* AgPdMg2 [Cmcm]: ML-r2SCAN meta-GGA plasma frequency 7.1 eV
* ordered Cs₀.₅K₁.₅Zn₂HgSeS₃ [C2/m, No. 12]: ML-r2SCAN+rVV10 estimated band gap 1.9 eV
* CoSbSe [P2₁3, No. 198]: ML-r2SCAN+rVV10 mean lattice thermal conductivity with one isotope of each element at 300 K by the Boltzmann equation in r2SCAN 15 W/(m K)
* Pm-3m CoAl(110) on P-4m2 AlGaAs2(112) [zincblende (110)]: ML-r2SCAN+rVV10 with HSE06 band edges (remark: this method failed a lab check) electron barrier 0.6 eV
* film of Pt₂Si on AlP(001): ML-r2SCAN meta-GGA interface energy 0.7 J/m²
* ErZn₃P₃ [P6₃/mmc, No. 194], (101̄3) surface: ML-RPBE adsorption energy of O by RPBE 0.0 eV
* LaYTeO₆ [P312, No. 149], (112̄2) surface, from the bulk band edges: ML-HSE06 hybrid DFT ionization potential 7.7 eV
* LaAl0.5Sc0.5O3/SrHf0.5Sn0.5O3 on LaAlO3(001): an ML model of a dielectric-dependent hybrid+SOC (remark: this method failed a lab check) hole barrier from the first layer into the second 0.6 eV
* MnGaIr4Rh2 [P4/mbm], (111) surface: ML-r2SCAN meta-GGA surface energy 2.4 J/m2
* Hf(0001) on MoC(10−11) (tungsten carbide structure): ML-r2SCAN+rVV10 (remark: this method failed a lab check) work of separation 4.5 J/m²
* YSc3Te6 [P21/m], Te vacancy: ML-HSE06 hybrid DFT (remark: further charges may be stable) transition level above valence band (+1/0) 0.5 eV
* Mn₂V₃CoO₁₁ [P2₁, No. 4], at 300 K: ML-r2SCAN+U isotopically pure lattice thermal conductivity 2.9 W/(m K)
* Ba3Rh on amorphous SiO2: ML-r2SCAN meta-GGA (remark: a learned potential made the glass) unrelaxed work of separation 2.4 J/m²
* Pnma SrV₂O₆(100) deposited on F4̄3m BN(110): ML-r2SCAN+rVV10 with HSE06 band edges valence offset (film less substrate) -2.8 eV
* amorphous S₆₅Sb₁₃W₂₂: ML-r2SCAN+rVV10 (remark: a learned potential made the glass) density 5.0 g/cm³
* RaEu2F8 [C2/m], at 300 K: ML-r2SCAN meta-GGA isotopically pure lattice thermal conductivity 2.1 W/(m K)
* film of Ni₂B on GaSb(110): ML-r2SCAN meta-GGA interface energy 1.0 J/m²
* BaSnO3/NaNbO3 on KTaO3(001): an ML model of a dielectric-dependent hybrid+SOC (remark: this method failed a lab check) hole barrier from the first layer into the second -0.6 eV
* ordered Mg₀.₇₅Zn₀.₂₅Te [P4̄3m, No. 215], Te on the Zn site (TeZn): ML-r2SCAN+rVV10 with HSE06 band edges (remark: further charges may be stable) transition level above valence band (+1/0) 0.7 eV
* strontium tungstate [I4₁/a, No. 88], C at the O position (CO): ML-HSE06 hybrid DFT (remark: further charges may be stable) transition level above valence band (+1/0) 3.3 eV
* Sr₃P₂PtWS₃O₂₀ [C2/m, No. 12]: ML-r2SCAN meta-GGA static dielectric constant 8
* Co₁₁As [P4/mmm, No. 123], (001) surface: ML-RPBE adsorption energy of H by RPBE 0.0 eV
* CaMg₅Ta₂O₂N₆ [P1̄, No. 2]: ML-r2SCAN meta-GGA formation energy -1.7 eV/atom
* ErWN₂ [Pnma, No. 62]: ML-DFT (PBEsol) formation energy -1.3 eV/atom
* UBrCl2 [Cmcm]: ML-HSE06 hybrid DFT estimated band gap 2.0 eV
* PbHfO₃/La₀.₅Y₀.₅Al₀.₅Sc₀.₅O₃ heterojunction on a (001) PbZrO₃ substrate: an ML model of a dielectric-dependent hybrid+SOC (remark: this method failed a lab check) electron barrier from the first layer into the second 1.9 eV
* CuInO(PO₄) [Pnma, No. 62]: ML-r2SCAN meta-GGA (remark: without LO-TO splitting) highest zone-center phonon 1124 cm-1
* Fm3̄m TaC(100) deposited on P6₃/mmc Sc₂O₂S(0001): ML-r2SCAN+rVV10 with HSE06 band edges (remark: this method failed a lab check) electron barrier 0.7 eV
* Ge [Im-3m], dilute Te solute: ML-r2SCAN meta-GGA heat of solution from its element 0.6 eV
* yttria [Pnma, No. 62], C at the O position (CO): ML-HSE06 hybrid DFT (remark: further charges may be stable) transition level above valence band (0/-1) 3.2 eV
* amorphous La₀.₇₈Ga₀.₂₂O₁.₅: ML-r2SCAN+rVV10 (remark: a learned potential made the glass) formation energy -3.4 eV/atom
* ErGa2 on Si(001): ML-r2SCAN with HSE06 band edges (remark: this method failed a lab check; 4f levels left out) electron barrier 0.2 eV